Learned estimates of DFT results for known or invented materials (not simulated directly).

compound, symmetry, theory, modulus of elasticity in shear [GPa]
Zr3MnC4, P-6m2, ML-DFT-r2SCAN, 150